Estimates for ideal, clean interfaces

At the estimated r2SCAN+rVV10 level, cubic BN(110) on KO(010) shows a separation work of 0.5 J/m^2.
At the estimated r2SCAN+rVV10 level, P63/mmc MoTe2(0001) on C2/m BaBiO3(111) shows a separation work of 0.3 J/m^2.
According to estimated r2SCAN+rVV10, P63/mmc Cd(0001) on P42/mnm IrO2(100) has a separation work of 1.7 J/m^2.
According to estimated r2SCAN+rVV10, GdVO4(100) on cubic HfO2(111) has a separation work of 1.2 J/m^2.
According to estimated r2SCAN+rVV10, P6/mmm NbAu2(10-10) on Pm-3m ScPt3(110) has a separation work of 4.9 J/m^2.
According to estimated r2SCAN+rVV10, ZrRu(110) on TmTl(111) has a separation work of 2.8 J/m^2.
According to estimated r2SCAN+rVV10, LiGa(111) on NbGa3(112) has a separation work of 1.5 J/m^2.
At the estimated r2SCAN+rVV10 level, I4/mcm CoSn2(110) on Pm-3m VIr3(111) shows a separation work of 3.3 J/m^2.
According to estimated r2SCAN+rVV10, P-6m2 WC(11-20) on P41212 SiO2(001) (remark: this method failed a lab check: work of separation) has a separation work of 2.5 J/m^2.
According to estimated r2SCAN+rVV10, ScNiSb(110) on NiCl2(0001) has a separation work of 0.4 J/m^2.
At the estimated r2SCAN+rVV10 level, ScPt3(100) on AgCl(110) (remark: this method failed a lab check: work of separation) shows a separation work of 1.9 J/m^2.
At the estimated r2SCAN+rVV10 level, Fm-3m Au(110) on Ia-3d Y3Al5O12(100) (remark: this method failed a lab check: work of separation) shows a separation work of 1.1 J/m^2.
At the estimated r2SCAN+rVV10 level, Ga(100) on Li2ZrF6(10-10) (remark: this method failed a lab check: work of separation) shows a separation work of 0.3 J/m^2.
According to estimated r2SCAN+rVV10, Nb3Sn(110) on TiGa3(112) has a separation work of 4.1 J/m^2.
At the estimated r2SCAN+rVV10 level, Ni(110) on Bi2O2Te(103) (remark: this method failed a lab check: work of separation) shows a separation work of 2 J/m^2.
According to estimated r2SCAN+rVV10, cubic CdS(110) on V2MoO8(010) has a separation work of 0.7 J/m^2.
According to estimated r2SCAN+rVV10, V6Si5(011) on Nb2B3(010) has a separation work of 4.2 J/m^2.
According to estimated r2SCAN+rVV10, the rhenium diboride-type ReB2(10−10)/AgMg(110) interface (remark: this method has passed no lab check, and failed one on pairs that react) has an ideal work of separation (W_sep) of 3 J/m^2.
At the estimated r2SCAN+rVV10 level, RbYS2(0001) on CaMg2Bi2(0001) shows a separation work of 0.2 J/m^2.
At the estimated r2SCAN+rVV10 level, Ti8C5(0001) on Cu3Au(111) shows a separation work of 4.1 J/m^2.
According to estimated r2SCAN+rVV10, ThS2(100) on La2O2Te(103) has a separation work of 0.9 J/m^2.
According to estimated r2SCAN+rVV10, CaH2(001) on Ge(111) has a separation work of 1.2 J/m^2.
At the estimated r2SCAN+rVV10 level, CuAu(001) on Sc2Te3(001) (remark: this method failed a lab check: work of separation) shows a separation work of 1.5 J/m^2.
At the estimated r2SCAN+rVV10 level, I-4 Zr3Te(110) on R3m MoS2(0001) (remark: this method failed a lab check: work of separation) shows a separation work of 2.2 J/m^2.